# Predictions of a model fitted to DFT for materials that may not exist (not calculations)

With ML-DFT (r2SCAN), we obtain for Mg2Rh3Al5 (P-3m1) an atomisation energy per atom of 4.5 eV per atom.